Surrogate-model predictions

film of NiSb₂(101) on Ti₈C₅(011̄5)
functional: surrogate r²SCAN+rVV10
work of separation: 2.22 J/m²

Fd-3m YRh2(111) on Pm-3m NbIr3(100)
functional: surrogate r²SCAN+rVV10
work of separation: 4.56 J/m²

film of WC(101̄0) on Ta₃Al₂C(100)
functional: surrogate r²SCAN+rVV10
work of separation: 4.2 J/m²

Cmcm ZrSi2(001) on Pm-3m TbMg(110)
functional: surrogate r²SCAN+rVV10
work of separation: 2.32 J/m²

Cmcm VB(001) on Fm-3m AgCl(100)
functional: surrogate r²SCAN+rVV10
remark: this method failed a lab check: work of separation
work of separation: 1.9 J/m²

Im-3m K(100) on R-3 MnTiO3(10-14)
functional: surrogate r²SCAN+rVV10
remark: this method failed a lab check: work of separation
work of separation: 0.86 J/m²

film of AlSb(110) on NiBr₂(0001)
functional: surrogate r²SCAN+rVV10
work of separation: 0.24 J/m²

film of BaAg₂(121) on NiB(010)
functional: surrogate r²SCAN+rVV10
work of separation: 1.96 J/m²

Pt(001)/rock salt-structured LiCl(110)
functional: surrogate r²SCAN+rVV10
remark: this method failed a lab check: a work of adhesion's change between two substrates
work of separation: 0.71 J/m²

Pbca HfO2(001) on Fm-3m TbN(100)
functional: surrogate r²SCAN+rVV10
work of separation: 1.95 J/m²

film of rhombohedral LaAlO₃(0001) on SrAl₄O₇(100)
functional: surrogate r²SCAN+rVV10
work of separation: 2.06 J/m²

film of Co₂MnSi(111) on Ga(001)
functional: surrogate r²SCAN+rVV10
work of separation: 3.54 J/m²